Compound & Space group & Case & Method & Remark & Result \\
\hline
DyV3O9 & P21/m, #11 & - & ML-r2SCAN+U & - & modulus of rigidity 34.2 GPa \\
K4(SeS)(CO3) & P3m1, #156 & Ge dopant on a C site & ML-HSE06 & further charges may be stable & ε(0/-) − Ev 2.13 eV \\
LaY2Ag & P-3m1 & - & ML-r²SCAN & - & compression modulus 43.3 GPa \\
CsRbAg & R3m, #160 & - & ML-PBEsol & - & electrical resistivity at 300 K 30.4 μΩ·cm \\
ordered Ba0.375Sr0.375Ca0.25Po & Cmmm, #65 & - & ML-r²SCAN & - & electronic contribution to the dielectric constant from r2SCAN 6.20 \\
interface of β-Al0.5In0.5GaO3 with β-Ga2O3, coherently strained to (−201)-oriented β-Ga2O3 & - & - & an ML model of a dielectric-dependent hybrid + spin-orbit coupling & this method failed a lab check & valence band step from β-Ga2O3 to β-Al0.5In0.5GaO3 0.40 eV \\
Li2Ni3TeO8 & C2/m, #12 & - & ML-r2SCAN+U & - & modulus of rigidity 60 GPa \\
LaTa3O9 & C2/m & Zr on La's site & ML-DD-RSH-CAM & further charges may be stable & ε(0/-) − Ev 5.30 eV \\
Zr3W2N6 & R-3m, #166 & - & ML-r²SCAN & - & E_f -1.15 eV atom⁻¹ \\
CdTe(110) (F-43m)/RbDyS2(0001) (R-3m) junction & - & - & ML-r2SCAN+rVV10 with HSE06 band edges & 4f levels left out & valence band step from RbDyS2 to CdTe -1.38 eV \\
BaAu2Ge2 & I4/mmm, #139 & - & ML-r²SCAN & - & bare plasma frequency ωpl 5.39 eV \\
BiPO3 & P213, #198 & - & an ML model of a calculation of effective masses (r2SCAN on HSE06's structure, without spin-orbit coupling) & - & average effective mass of holes 1.89 mₑ \\
ZrNi2Si2 contact on Si(110) & - & - & ML-r²SCAN & - & γ_int 1.25 J/m^2 \\
Pb2Lu5Ta17O54 & P1 & - & ML-HSE06 & - & predicted E_gap 3.30 eV \\
GaCuB2RuRh5 & P-42m, #111 & - & ML-r²SCAN & - & compression modulus 248 GPa \\
ordered Zn0.75Cd0.25Si0.5Sn0.5P2 & P1, #1 & Sn monovacancy, optimal growth conditions for forming the defect & ML-r2SCAN with HSE06 band edges & further charges may be stable & ΔHf (EF = E_VBM + Eg/2) 2.50 eV \\